According to ML-HSE, ordered Cd0.25Mg0.75Te in P-43m, No. 215 has a refractive index (RI) of 2.34.